Values estimated by a neural network for known or invented materials (not simulated directly):

Within ML-r²SCAN+rVV10, K2PuTaBi6Te2S4 (space group Cmmm) is found to have an ωp of 2.4 eV.

Zr5AlSn3 (space group P63/mcm) was studied in ML-r2SCAN meta-GGA, where its ωp equals 2.7 eV.